Surrogate-model predictions

Calculations on orthorhombic TiSi(210) with a C49 ZrSi2(021) overlayer with ML-predicted r²SCAN+rVV10 yield an interfacial work of separation of 2.5 J/m^2.

With ML-predicted r²SCAN+rVV10, we obtain for hexagonal Mg(10-10) with a tetragonal Hf2Ge(112) overlayer an interfacial work of separation of 2.4 J/m^2.

Calculations on hexagonal NbB2(0001) with a rhombohedral B13C2(01-15) overlayer with ML-predicted r²SCAN+rVV10 yield an interfacial work of separation of 4.7 J/m^2.

Calculations on cubic InP(100) with a Pu2C3-type Y2C3(100) overlayer with ML-predicted r²SCAN+rVV10 (remark: this method failed a lab check: work of separation) yield an interfacial work of separation of 2.2 J/m^2.

Calculations on hexagonal NiSb(10-10) with an orthorhombic LaRh(010) overlayer with ML-predicted r²SCAN+rVV10 yield an interfacial work of separation of 2.1 J/m^2.

Calculations on trigonal La2O2S(0001) with a hexagonal CdS(11-20) overlayer with ML-predicted r²SCAN+rVV10 yield an interfacial work of separation of 0.5 J/m^2.

With ML-predicted r²SCAN+rVV10, we obtain for trigonal TiS2(0001) with a delafossite PtCoO2(01-12) overlayer (remark: this method failed a lab check: work of separation) an interfacial work of separation of 0.8 J/m^2.

Calculations on cubic PbS(110) with a WC-type ZrTe(10-11) overlayer with ML-predicted r²SCAN+rVV10 (remark: this method failed a lab check: work of separation) yield an interfacial work of separation of 1.6 J/m^2.